| crystal | symmetry | functional | width of the hyperbolic region [eV] |
|---|---|---|---|
| Ca3MoGe4 | Pmn21 | ML-DFT (r2SCAN) | 0.000 |